Calculated results with some random noise added

| crystal | space group | case | method | remark | result |
|---|---|---|---|---|---|
| baddeleyite (ZrO2) | - | Ta substituting for Zr beside C in place of one O atom | approximate HSE06 | the host may rearrange around C_O–Ta_Zr(+7); C_O–Ta_Zr(+7) may not be converged; C_O(+6) may not be converged | charge-conserving binding energy for C_O(+6) + Ta_Zr(+1) → C_O–Ta_Zr(+7) -0.92 eV |
| monoclinic HfO2 | P21/c | H_i interstitial beside Zr on the Hf site | approximate HSE06 | - | binding energy (positive if they attract) (Fermi level at the host's own trapped hole's level) -0.16 eV |
| Hf0.5Zr0.5O2 in hafnia's polar orthorhombic form, with Hf and Zr in alternate (001) planes | - | La on Hf's site next to N on O's site | approximate HSE06 | - | binding energy evaluated at mid-gap -0.54 eV |
| wurtzite GaN | P63mc | one Fe atom in place of a host Ga atom immediately neighbouring one C atom in place of a host Ga atom | approximate HSE06 | - | complex binding energy for total charge 0 1.05 eV |
| 4H-SiC | - | nearest-neighbour configuration of a single Ge atom replacing Si and Ti at a site normally held by Si | approximate HSE06 | - | binding energy (positive if they attract) (Ge_Si(0) + Ti_Si(0) → Ge_Si–Ti_Si(0)) 0.16 eV |
| α-Al2O3 | - | Ge at a site normally held by Al adjacent to a single La atom replacing Al | approximate HSE06 | - | binding energy of the pair in charge state -1 0.16 eV |
| α-quartz SiO2 | - | interstitial H next to interstitial H | approximate HSE06 | H_i–H_i(+2) is lower with its parts further apart | binding energy (positive if they attract) (H_i(+1) + H_i(+1) → H_i–H_i(+2)) -1.12 eV |
| hafnon, HfSiO4 | - | P on Si's site next to P on Si's site | approximate HSE06 | - | complex binding energy, P_Si(-1) + P_Si(+1) → P_Si–P_Si(0) 0.18 eV |